Estimates from a network trained on simulations for materials that may not exist (not calculations)

Q: What does ML-r²SCAN give for Pd₂Au₄C₃O₁₅ (Cmcm)?
A: The phonon free energy at 1000 K is -191 meV/atom.

Q: What does ML-r²SCAN give for AuPtO₂ (P6₃/mmc)?
A: The universal anisotropy factor AU is 1.81.

Q: What does ML-r²SCAN give for Zn₃CdO₄ (P-3c1)?
A: The frequency of the highest longitudinal optical (LO) mode at the Γ point is 587 cm⁻¹.

Q: What does ML-r²SCAN give for IrFeZn₂ (I4/mmm)?
A: The minimum unscreened plasma energy over polarizations is 4.25 eV.